Predictions of a model fitted to DFT for materials that may not exist (not first-principles results):

CaGa4O7 (C2/c) by ML-r2SCAN, without spin-orbit coupling, over all directions => mean electron mass 0.4 m_e
EuSnNbO$_{6}$ (P312, #149) by ML-r²SCAN => mean electron mass 10 m_e
CaMgSb$_{4}$Se$_{8}$ (R$\bar{3}$m, #166) by ML-r2SCAN+rVV10, without spin-orbit coupling, over all directions => mean electron mass 0.22 m_e
BaCaSe$_{2}$ (P4/nmm, #129) by ML-r2SCAN+rVV10 => mean electron mass 0.4 m_e
Lu$_{3}$CuO$_{5}$ (R$\bar{3}$, #148) by ML-r²SCAN => mean electron mass 0.7 m_e
MnC4H2N8·6H2O (P-1) by ML-r2SCAN+rVV10 => mean electron mass 7 m_e
AgInSnSe$_{3}$ (Cmcm, #63) by ML-r2SCAN+rVV10 => mean electron mass 0.3 m_e
Fr2CuClF3 (Aea2) by ML-r²SCAN => mean electron mass 17 m_e
Ba$_{2}$La$_{4}$HfTiCr$_{4}$S$_{18}$ (P2$_{1}$/c, #14) by ML-r2SCAN+U => mean electron mass 4 m_e
RhCaF$_{6}$ (P$\bar{1}$, #2) by ML-r²SCAN => mean electron mass 20 m_e
Li3IrH6 (Pnma) by ML-r²SCAN => mean electron mass 0.7 m_e
Pa$_{2}$Ti$_{2}$AlGaO$_{12}$ (P$\bar{3}$1c, #163) by ML-r2SCAN, without spin-orbit coupling, over all directions => mean electron mass 8 m_e
Pb$_{2}$BeSi$_{2}$O$_{7}$ (C2/c, #15) by ML-r²SCAN => mean electron mass 0.8 m_e
AgSbH2Cl8 (C2/c) by ML-r2SCAN+rVV10 => mean electron mass 1.9 m_e
Ca$_{2}$ScAlO$_{5}$ (Ima2, #46) by ML-r²SCAN => mean electron mass 0.7 m_e
CoV$_{4}$O$_{8}$ (Cm, #8) by ML-r2SCAN+U => mean electron mass 7 m_e